Surrogate-model predictions

{"compound": "β-Ga2O3", "system": "fluorine at the oxygen position adjacent to phosphorus at the oxygen position (FO–PO)", "method": "ML-DFT-HSE06", "complex binding energy (positive means attraction) for neutral pair from neutral constituents [eV]": 2.3}